# ML estimates for possibly hypothetical materials (not first-principles results)

* R32 Ni3S2(10-11) on R-3m Y2C(0001): ML-r2SCAN+rVV10 (remark: this method failed a lab check) work of separation 2.97 J/m²